Output of a DFT surrogate for known or invented materials (not simulated directly)

Within ML-r2SCAN+rVV10 with HSE06 band edges, Fm-3m KCl(100) on Cmc21 Bi2SiO5(100) is found to have a valence band offset (KCl relative to Bi₂SiO₅) of -0.64 eV.

Within ML-r2SCAN+rVV10 with HSE06 band edges, cubic HfO₂(110) grown on trigonal AgScSe₂(101̄0), fit 3 is found to have a valence band offset (HfO₂ relative to AgScSe₂) of -3.08 eV.

Within ML-r2SCAN+rVV10 with HSE06 band edges, tetragonal XeF₂(101) grown on tetragonal HgCdTe₂(100) [zincblende (110)] is found to have a valence band offset (XeF₂ relative to HgCdTe₂) of -2.75 eV.

Within ML-r2SCAN+rVV10 with HSE06 band edges, Pnma Sb2Se3(100) on P-3m1 SrMg2Bi2(0001) is found to have a valence band offset (Sb₂Se₃ relative to SrMg₂Bi₂) of -1.69 eV.

cubic Mg₂Ge(110) grown on orthorhombic In₄Se₃(010) was studied in ML-r2SCAN+rVV10 with HSE06 band edges, where its valence band offset (Mg₂Ge relative to In₄Se₃) equals 0.52 eV.

Within ML-r2SCAN+rVV10 with HSE06 band edges, P41212 SiO2(101) on F-43m AlSb(110) is found to have a valence band offset (SiO₂ relative to AlSb) of -3.97 eV.

rhombohedral NdAlO₃(011̄2) grown on cubic GaP(110), fit 2 was studied in ML-r2SCAN+rVV10 with HSE06 band edges (remark: 4f levels left out), where its valence band offset (NdAlO₃ relative to GaP) equals -2.27 eV.

tetragonal SrS₂(100) grown on rhombohedral NaInSe₂(011̄2) was studied in ML-r2SCAN+rVV10 with HSE06 band edges, where its valence band offset (SrS₂ relative to NaInSe₂) equals 1.24 eV.